{"formula": "Ge16H18Cl2O2Sn", "sg": "P21/c", "xc": "ML-r²SCAN+rVV10", "electron effective mass [m_e]": 0.95}
{"formula": "a-Al2O3 with a largely disordered HfPt overlayer", "xc": "ML-DFT-r2SCAN", "remark": "a learned potential made the glass; this method failed a lab check", "metal gate effective work function [eV]": 3.80}
{"formula": "Li3P2O7", "sg": "Imma", "xc": "ML-DFT-HSE06", "predicted band gap Eg [eV]": 2.47}
{"formula": "SnAl2Mg", "sg": "P63/mmc", "case": "(11-21) face", "xc": "ML-DFT-r2SCAN", "electron work function [eV]": 4.01}
{"formula": "Ta3PoI7", "sg": "P3m1", "xc": "ML-DFT-HSE06", "predicted band gap Eg [eV]": 1.24}
{"formula": "Zn3Al on amorphous HfO2", "xc": "ML-DFT-r2SCAN", "remark": "a learned potential made the glass; this method failed a lab check", "metal gate effective work function [eV]": 3.60}
{"formula": "titanium nitride (100)/1L-MoSi2N4", "xc": "ML-r²SCAN+rVV10 with HSE06 band edges", "remark": "this method failed a lab check", "n-SBH [eV]": -0.09}
{"formula": "NdB2O4Cl", "sg": "P-1", "xc": "ML-DFT-HSE06", "ε_inf": 3.11}